formula & symmetry & theory & result \\
\hline
Sc5SrIr3O16 & P-1 & ML-r²SCAN shifted to the HSE06 gap & photon energy at which the direct absorption coefficient reaches 10 μm⁻¹ 1.44 eV \\
Li2Mg3TlCl9 & Pm & ML-r²SCAN+rVV10 shifted to the HSE06 gap & limiting efficiency of a 0.5-micrometre-thick solar cell based on the direct absorption spectrum 0.0 % \\